Estimated by a model fitted to DFT

{"formula": "V(110) on a rock salt-structured HfN(001) substrate", "xc": "ML-estimated r2SCAN+rVV10", "remark": "this method has passed no lab check, and failed one on pairs that react", "work of separation [J/m^2]": 3.6}
{"formula": "monoclinic ZrTe3(10-1) on a hexagonal Ru(0001) substrate", "xc": "ML-estimated r2SCAN+rVV10", "work of separation [J/m^2]": 2.3}